ML-r²SCAN gives Ca3Y2Si3O12 (Ia-3d) a phonon free energy F_ph(1000 K) of -176 meV/atom.